Surrogate-model predictions

According to ML-estimated HSE06, the F interstitial next to the Ni_i defect in monoclinic HfO2 (remark: shallow levels aren't counted) has a transition level for -2/-3 relative to the VBM of 5.6 eV. At the ML-HSE06 level, a nearest-neighbor pair of In at an Al site and In at an Al site in alpha-Al2O3 (R-3c) shows a binding energy (positive if they attract) (In_Al(-2) + In_Al(0) → In_Al–In_Al(-2)) of 0.45 eV.